Compound & Space group & System & Theory & Valence band maximum below the vacuum level [eV] \\
\hline
Ga4GeSb2Te & I-42m & (102) surface & ML-r2SCAN+rVV10 & 4.82 \\
B$_{2}$C$_{2}$Mg(011) & Pnna, #52 & - & ML-r2SCAN meta-GGA & 4.10 \\
Pb2AcI2F5 & C2/m & (001) surface & ML-r2SCAN meta-GGA & 6.74 \\
Be$_{6}$F$_{18}$Hg$_{2}$MoO$_{6}$Sr$_{6}$(001) & P2$_{1}$/m, #11 & - & ML-r2SCAN+rVV10 & 4.48 \\
Hg2GeSe4 & I-42m & (105) surface & ML-r2SCAN meta-GGA & 5.86 \\
BCs$_{2}$F$_{5}$(001) & Pnma, #62 & - & ML-r2SCAN+rVV10 & 7.22 \\
Cr$_{7}$Cu$_{2}$O$_{31}$PdZn$_{7}$(001) & P2$_{1}$, #4 & - & ML-r2SCAN meta-GGA & 7.10 \\
Zn$_{3}$TeO$_{6}$ (zinc orthotellurate) & Pmmm, #47 & (201) slab & ML-r2SCAN meta-GGA & 6.75 \\
AlBeCdRbS$_{4}$(1$\bar{1}$2) & P$\bar{1}$, #2 & - & ML-r2SCAN+rVV10 & 5.57 \\
CaYNb2O3N3 & Pm & (13-1) surface & ML-r2SCAN meta-GGA & 4.98 \\
Cs$_{3}$O$_{4}$Sb(111) & P2/c, #13 & - & ML-r2SCAN+rVV10 & 3.28 \\
KTlGeTe5 & I4/mcm & (112) surface & ML-r2SCAN+rVV10 & 4.59 \\
As$_{2}$CuO$_{6}$(001) & P4$_{1}$2$_{1}$2, #92 & - & ML-r2SCAN+U+rVV10 & 8.27 \\
C$_{4}$H$_{6}$N$_{2}$O$_{7}$SSr(1$\bar{1}$0) & P$\bar{1}$, #2 & - & ML-r2SCAN+rVV10 & 6.40 \\
C16H21BrO & P21 & (100) surface & ML-r2SCAN meta-GGA & 5.09 \\
CaGe$_{2}$O$_{6}$Sr(010) & C2/c, #15 & - & ML-r2SCAN meta-GGA & 6.56 \\
SrZrO$_{3}$ (strontium zirconate) & P2$_{1}$/c, #14 & (010) slab & ML-r2SCAN meta-GGA & 5.11 \\
HfO$_{20}$Sb$_{4}$Sc$_{4}$Si(130) & I4$_{1}$/a, #88 & - & ML-r2SCAN meta-GGA & 6.87 \\
K$_{2}$O$_{2}$Sn(210) & Pa$\bar{3}$, #205 & - & ML-r2SCAN+rVV10 & 3.01 \\
Cs$_{8}$Ga$_{5}$H$_{15}$(100) & Fd$\bar{3}$, #203 & - & ML-r2SCAN meta-GGA & 3.56 \\
As$_{6}$C$_{6}$CaO$_{6}$Ra$_{2}$(0001) & R$\bar{3}$, #148 & - & ML-r2SCAN meta-GGA & 4.72 \\
Cl$_{6}$CoKV(10$\bar{1}$) & C2, #5 & - & ML-r2SCAN+U+rVV10 & 6.58 \\
Al3In3Te4SeS & Cmcm & (001) surface & ML-r2SCAN+rVV10 & 5.18 \\
C8H12CdN6O4S2 & P21/c & (11-1) surface & ML-r2SCAN meta-GGA & 6.11 \\